Estimated by a model fitted to DFT

cesium fluoride (100) (Fm3̄m) deposited on yttrium platinum antimonide (100) (F4̄3m) by surrogate r2SCAN+rVV10 => W_sep 0.59 J/m2
Fm-3m Fe3Al(110) on Pmmn TaNi3(010) by surrogate r2SCAN+rVV10 => W_sep 4.39 J/m2
P42/mnm IrO2(110) on Pm-3m BaNbO3(100) by surrogate r2SCAN+rVV10 => W_sep 3.27 J/m2
niobium(110) (Im3̄m) deposited on tantalum digermanide (101̄1) (P6₂22) by surrogate r2SCAN+rVV10 => W_sep 3.63 J/m2
Pm-3m Ti3InN(100) on Ccce AuSn4(110) by surrogate r2SCAN+rVV10 => W_sep 2.31 J/m2
ditantalum silicide (101) (I4/mcm) deposited on tungsten diphosphide (010) (Cmc2₁) by surrogate r2SCAN+rVV10 => W_sep 2.79 J/m2
niobium-germanium(100) (Pm3̄n) deposited on copper diselenide (010) (Pnnm) by surrogate r2SCAN+rVV10 => W_sep 3.32 J/m2
PtSn(101̄0) (P6₃/mmc) deposited on niobium nitride (100) (Fm3̄m) by surrogate r2SCAN+rVV10 => W_sep 1.25 J/m2